Surrogate-model predictions for known or invented materials (not first-principles results):

Formula & Method & Remark & Predicted Tauc optical gap [eV] \\
\hline
amorphous 48SiO$_2$–40ZrO$_2$–12GeO$_2$ (mol%) & ML-r²SCAN with HSE06's shift & a learned potential made the glass; this method failed a lab check & 5.7 \\
amorphous Al90P10 oxide & ML-r²SCAN with HSE06's shift & a learned potential made the glass; this method failed a lab check & 5.9 \\
a-In$_4$Te$_{71}$Se$_{25}$ & ML-r²SCAN with HSE06's shift & a learned potential made the glass; this method failed a lab check & 0.6 \\
amorphous 68.1SiO$_2$–22SrO–9.9Al$_2$O$_3$ (mol%) & ML-r²SCAN with HSE06's shift & a learned potential made the glass; this method failed a lab check & 6.5 \\
a-Hf$_{0.59}$Al$_{0.41}$O$_{1.093}$N$_{0.468}$ & ML-r²SCAN with HSE06's shift & a learned potential made the glass; this method failed a lab check & 3.9 \\
a-Ga$_{62}$Si$_{13}$Se$_{25}$ & ML-r²SCAN with HSE06's shift & a learned potential made the glass; this method failed a lab check & 0.9 \\
amorphous 43.4ZrO$_2$–37HfO$_2$–13.8SiO$_2$–5.8Ta$_2$O$_5$ (mol%) & ML-r²SCAN with HSE06's shift & a learned potential made the glass; this method failed a lab check & 5.1 \\
amorphous 44.6ZrO$_2$–19.6La$_2$O$_3$–15.5Sc$_2$O$_3$–20.3SiO$_2$ (mol%) & ML-r²SCAN with HSE06's shift & a learned potential made the glass; this method failed a lab check & 5.4 \\
a-Si$_{0.78}$W$_{0.13}$Al$_{0.09}$O$_{1.622}$N$_{0.309}$ & ML-r²SCAN with HSE06's shift & a learned potential made the glass; this method failed a lab check & 4.3 \\
a-Si$_{0.62}$B$_{0.24}$Lu$_{0.07}$Zr$_{0.07}$O$_{0.923}$N$_{0.615}$ & ML-r²SCAN with HSE06's shift & a learned potential made the glass; this method failed a lab check & 4.2 \\
a-Sb$_{20}$Ge$_{13}$Te$_{67}$ & ML-r²SCAN with HSE06's shift & a learned potential made the glass; this method failed a lab check & 0.5 \\
amorphous 31.6La$_2$O$_3$–35.5GeO$_2$–32.9ZrO$_2$ (mol%) & ML-r²SCAN with HSE06's shift & a learned potential made the glass; this method failed a lab check & 5.3 \\
amorphous 51.7TiO$_2$–18.4P$_2$O$_5$–17.7Nb$_2$O$_5$–12.2SiO$_2$ (mol%) & ML-r²SCAN with HSE06's shift & a learned potential made the glass; this method failed a lab check & 4.2 \\
a-Ge$_{15}$Sn$_{46}$S$_{39}$ & ML-r²SCAN with HSE06's shift & a learned potential made the glass; this method failed a lab check & 0.4 \\
Sc25.3Si13.6O52.5N8.5 glass & ML-r²SCAN with HSE06's shift & a learned potential made the glass; this method failed a lab check & 4.7 \\
amorphous 48.5WO$_3$–22Al$_2$O$_3$–22Ta$_2$O$_5$–7.6B$_2$O$_3$ (mol%) & ML-r²SCAN with HSE06's shift & a learned potential made the glass; this method failed a lab check & 4.3 \\
amorphous Zr40Hf30Y30 oxide & ML-r²SCAN with HSE06's shift & a learned potential made the glass; this method failed a lab check & 5.3 \\
amorphous Ti49Ge31Hf20 oxide & ML-r²SCAN with HSE06's shift & a learned potential made the glass; this method failed a lab check & 4.3 \\
amorphous 66.7HfO$_2$–25.8ZrO$_2$–7.5Lu$_2$O$_3$ (mol%) & ML-r²SCAN with HSE06's shift & a learned potential made the glass; this method failed a lab check & 5.3 \\
amorphous 65.8HfO$_2$–29.5P$_2$O$_5$–4.7K$_2$O (mol%) & ML-r²SCAN with HSE06's shift & a learned potential made the glass; this method failed a lab check & 6.2 \\
amorphous B53La26Zr21 oxide & ML-r²SCAN with HSE06's shift & a learned potential made the glass; this method failed a lab check & 5.8 \\
amorphous Sb23P29S26Te22 & ML-r²SCAN with HSE06's shift & a learned potential made the glass; this method failed a lab check & 1.0 \\
amorphous 66Ga$_2$O$_3$–34Nb$_2$O$_5$ (mol%) & ML-r²SCAN with HSE06's shift & a learned potential made the glass; this method failed a lab check & 4.4 \\
amorphous Ga21S46Ge33 & ML-r²SCAN with HSE06's shift & a learned potential made the glass; this method failed a lab check & 1.1 \\